Neural-network predictions for materials that may not exist:

At the ML-r²SCAN+U level, CrSnO3 (space group Pnma) shows a phonon free energy at 600 K of -39 meV per atom.
According to ML-r2SCAN, BaUSiO6 (space group P2_1/c) has a Young's modulus of 78 GPa.